# A fitted model's guesses (not simulated directly)

When tetragonal B₂Pt₅Mn (I4mm, #107) is calculated with ML-r2SCAN, the plasma frequency is 4.2 eV.